Values estimated by a neural network:

When the (41-50) surface of Sr3V10Ni2O30 (R-3m) (from the bulk band edges) is calculated with ML-HSE06, the valence band maximum below the vacuum level is 8.7 eV.
When the Cr₂B₃ (110) surface (Cmcm) is calculated with ML-r²SCAN, the WF is 4.8 eV.
When the BaLaScO₄ (001) surface (I4mm) (from the bulk band edges) is calculated with ML-HSE06, the valence band maximum below the vacuum level is 4.6 eV.
When paired Ag-on-Pd and Pd-on-Ag antisites in FePd₁₂Ag₃ (P4/mmm) (charge: 0) is calculated with ML-r²SCAN, the ΔE for site exchange of a nearby atom pair is -0.1 eV.